Ni3N(11-21)/SnSe2(0001) interface by ML-r2SCAN+rVV10 with HSE06 band edges (remark: this method failed a lab check) → n-type barrier height 0.2 eV
SrCo2O4 (Pmmn) by ML-DFT (r2SCAN) → mean linear CTE at room temperature 7 ppm/K
Rb3Na6UNb3O15 (R-3m) by ML-DFT (r2SCAN) (remark: without LO-TO splitting) → highest phonon wavenumber at q = 0 (without LO–TO splitting) 833 cm-1
ThP(100)/orthorhombic BiVO4(010) interface by ML-r2SCAN+rVV10 with HSE06 band edges (remark: this method failed a lab check) → n-type barrier height 0.3 eV
CuSiSeS2(001) surface (C2/m, monoclinic) by ML-r2SCAN+rVV10 → WF 5.8 eV
Sc2PdBaO6 (P-31m, trigonal) by ML-DFT (r2SCAN) → total (electronic + ionic) dielectric constant 14
Ag7Ni16Mg6 (Fm-3m, cubic) by ML-DFT (r2SCAN) (remark: without LO-TO splitting) → highest phonon wavenumber at q = 0 (without LO–TO splitting) 311 cm-1
Ru2TiP3(111) surface (P2_1/c, monoclinic) by ML-DFT (r2SCAN) → surface formation energy 1.5 J m-2